At the ML-r²SCAN level, triclinic Tl2Ta4NpLiO14 (P-1) shows a valence-band hole effective mass of 12 m_0. At the ML-r²SCAN level, the PdSn3–InAs(110) interface shows a specific interfacial energy of 0.5 J/m². According to ML-r2SCAN+rVV10, trigonal Cs3In2Te11Pt20 (P-3) has an E_f of -0.4 eV/atom. According to ML-r2SCAN+rVV10 with HSE06 band edges, a TiSi2(001) [Fddd] contact on Li3PO4(100) (remark: this method failed a lab check) has a ΦBn of 2.9 eV. At the ML-r²SCAN level, Na6Eu4Sc3In3O18 (P-1) shows an effective mass of electrons of 24 m_0. According to ML-r²SCAN, La4NbRu4Au3 (Fmm2) has a bulk modulus of 103 GPa. At the ML-HSE06 level, monoclinic MnGe2F8 (P21) shows an estimated E_gap of 5.7 eV. At the ML-HSE06 + SOC level, the AlxGa1−xN (x = 0.5)/Mg0.125Cd0.0625Zn0.8125O interface on a (0001) ZnO substrate (remark: this method failed a lab check) shows a valence band offset of the first layer with respect to the second layer of -0.2 eV. According to ML-r²SCAN, cubic Cr4MgS8(100) surface (F-43m) has a workfunction of 5.8 eV. According to ML-r2SCAN+rVV10, triclinic Cr4Sn5P25 (P1) has an E_f of -0.2 eV/atom. At the ML-r2SCAN+U level, the (211) surface of Ag2CdO4 (I41/a) shows an IP of 6.3 eV. According to ML-HSE06, ScFeCo9O3F20 (P-43m) has an estimated E_gap of 2.7 eV. At the ML-r2SCAN with HSE06 band edges level, the TaIr–Ge(001) interface (remark: this method failed a lab check) shows a ΦBn of 0.5 eV. At the ML-r²SCAN level, glassy SiZnOxNy (Si:Zn = 63:37, O:N = 50:50) (remark: a learned potential made the glass) shows a static k value of 9. According to ML-HSE06 + SOC, the Si1−xGex (x = 0.90625)/Si0.6875Ge0.1875Sn0.125 interface on a (001) InP substrate (remark: this method failed a lab check) has a valence band offset of the first layer with respect to the second layer of 0.3 eV. At the ML-r2SCAN+rVV10 level, glassy Hf0.6Ga0.4O1.8 (remark: a learned potential made the glass) shows a mass density (ρ) of 8.0 g/cm³. According to ML-r2SCAN+rVV10, LuMgCuAs2 (P3m1) (remark: without LO-TO splitting) has a maximum zone-center phonon frequency (no LO-TO splitting) of 282 cm⁻¹. According to ML-r²SCAN, orthorhombic FePd2PtBa6 (Pmmn) has a Drude plasma frequency of 1.5 eV. According to ML-r2SCAN+rVV10, double-layer Ta2NiTe6 (remark: this method failed a lab check) has a reversible work of separation per unit interface area of 0.35 J/m². At the ML-r²SCAN level, the (010) surface of La5O2SbSe4 (C2/m) (from the bulk band edges) shows an IP of 3.5 eV. At the ML-r²SCAN level, rhombohedral SrTl2O2 (R3m) shows an E_f of -1.6 eV/atom. At the ML-r2SCAN+rVV10 level, glassy Sn0.56Zn0.29Ga0.15O1.635 (remark: a learned potential made the glass) shows a per-atom formation energy of -1.7 eV/atom. At the ML-r2SCAN+rVV10 with HSE06 band edges level, a HfIr3(100) contact on InN(0001)A (remark: this method failed a lab check) shows a ΦBn of -0.5 eV. At the ML-r²SCAN level, tetragonal Pt5Mo4V (P4/mmm) shows an estimated E_gap of 0.0 eV.